Compound	Space group	Theory	Electron effective mass in the ab plane [m_e]
trigonal NaLi₂PrGaAs₃	P-3m1	ML-DFT (r2SCAN)	0.21
tetragonal RbLiNp₂S₅	I4/mcm	ML-DFT (r2SCAN)	8
rhombohedral YBiNi₂O₆	R3	ML-r²SCAN+U	0.5
rhombohedral Cs₂Ti(OH)₆	R-3	ML-DFT (r2SCAN)	9